Formula	Space group	Functional	Electron effective mass [m₀]
C₄H₃KF₂O₂S	P2/c, No. 13	ML-r²SCAN+rVV10	4.0
C₈H₁₀O₃	P-1, No. 2	ML-r²SCAN+rVV10	5.6